Properties predicted by machine learning for possibly hypothetical materials (not first-principles results).

When In incorporated on the Cd sublattice in ordered CdTe0.75Se0.25 (P-43m) is calculated with ML-r²SCAN+rVV10 with HSE06 band edges (remark: further charges may be stable), the (+1/0) thermodynamic transition level above the valence band edge is 1.43 eV.

We ran ML-r²SCAN+rVV10 with HSE06 band edges on Pt (001) bonded to Ti-terminated CaTiO3 (010) and found that its electron barrier height is 1.11 eV.

When ordered Mo0.75W0.25N (Pm-3m) is calculated with ML-r2SCAN, the B0 is 342 GPa.

We ran ML-r2SCAN on ZrO2 with a crystalline Tc3Ir metal gate, interfacial oxygen 2 nm⁻² (remark: a learned potential made the glass; this method failed a lab check) and found that its eWF is 4.53 eV.

When a (112)-oriented W2B surface (I4/mcm) is calculated with ML-RPBE, the RPBE ΔE_ads(*N) is -1.77 eV.

We ran ML-r2SCAN on a (1-21)-oriented In8Hg8SbP7S8 surface (P1) and found that its γ_surf is 0.39 J m-2.

When the Rh(In) alloy at 700 K is calculated with ML-r2SCAN, the ΔG_seg at grain boundaries is -0.53 eV.

When In2SnS4 (P-42m) is calculated with ML-r²SCAN+rVV10, the conduction-band effective mass is 0.47 m0.

When Cd(0001) on KCl(001) (rock salt structure) is calculated with ML-r²SCAN+rVV10 with HSE06 band edges, the electron barrier height is 2.77 eV.

When Be2In3Al2Si2N9 (Pna21) is calculated with ML-r2SCAN, the εs is 10.4.

We ran ML-HSE06 + spin-orbit coupling on In0.0625Al0.4375Ga0.5P/In0.3125Ga0.6875P on GaAs(001) (remark: this method failed a lab check) and found that its valence band lineup (In0.0625Al0.4375Ga0.5P measured from In0.3125Ga0.6875P) is -0.16 eV.

We ran ML-r²SCAN+rVV10 on amorphous La72Y28 oxide (remark: a learned potential made the glass) and found that its ρ is 5.91 g/cc.